Read every value below as a machine-learned estimate of what the stated method would give, not as a calculation or measurement. Some random noise has been added.

Modelling a nearest-neighbor C_In–Liᵢ pair in zinc-blende InP (F4̄3m, no. 216) with surrogate HSE, one finds that the E_b (neutral pair from neutral constituents, positive means attraction) is about 0.5 eV.
Surrogate r²SCAN predicts the relaxed work of separation (cost per unit area of detaching the film, with the impurity on the more favourable face) for W (110) bonded to WSi2 (101) with a sheet density of 1.2e15 Mg atoms per cm² in between (remark: not checked against measurements) to be about 2.3 J/m2.
The surrogate HSE cumulative binding energy for a complex of one vacancy and two S and two As on adjoining lattice sites in Si (remark: all defects neutral) is 9.12 eV.
Question: For the Zr_i defect at the interface between IrO2 and Si (111) (remark: an idealized interface), what is the segregation energy (negative when the best interface site is more stable than a site inside the semiconductor) in surrogate r²SCAN? Answer: about -1.71 eV.
Density functional theory with surrogate r2SCAN+rVV10 puts the film-substrate work of separation (including relaxation, with the impurity remaining on the surface where it is more stable) for Sr (001) bonded to BaO-ended BaZrO3 (001) with an amount of F equivalent to 0.62 ML in between (remark: this method failed a lab check: a work of adhesion's change between two substrates) at 0.8 J/m2.
Surrogate HSE | Au at an interstitial site added to the dopant-decorated vacancy NV in diamond cubic Si (Fd-3m) | sequential binding energy (energy with which the preformed neutral cluster holds one further neutral interstitial) | 5.1 eV
Going by surrogate r²SCAN, the interface segregation energy for an interstitial Mn atom at an interface site in the LaZn (relaxed from COD 9008827)/Si (001) stack (remark: an idealized interface) should be -1.4 eV.
In the case of C at an interstitial site bound to a vacancy whose nearest neighbours include one N in Ge, the trapping energy (energy released when the neutral cluster binds one more neutral interstitial) from surrogate HSE is 3.6 eV.
